Surrogate-model predictions for known or invented materials (not simulated directly)

[ML-r2SCAN with HSE06 band edges] AgCuHgSiS4 (#82), Al-for-Si substitution (AlSi) (remark: further charges may be stable): charge-state transition level (0/−) referenced to the VBM = 0.1 eV
[ML-DD-r2SCANH with spin-orbit coupling] Ca4Gd3YO10 (#147): predicted electronic band gap = 6.4 eV